Estimated by a model fitted to DFT

When a Be atom occupying a Hf site next to a La_Hf substitution in monoclinic HfO2 is calculated with surrogate HSE06, the binding energy of the -3 complex is 0.28 eV.
When the +1 state of the Sn_C–V_C complex in SiC (4H) is calculated with surrogate r2SCAN, the rate-limiting migration barrier is 6.4 eV.